Machine-learning estimates for materials that may not exist.

## Cs2Sc(H2P2O7)2·2H2O in P-1
ML-DFT (r2SCAN) results
remark: without LO-TO splitting
highest Γ-point phonon frequency: 3527 1/cm

## crystalline Os3ZrC4 on amorphous ZrO2
ML-DFT (r2SCAN) results
remark: a learned potential made the glass
work of separation W_sep without relaxation: 2.1 J/m2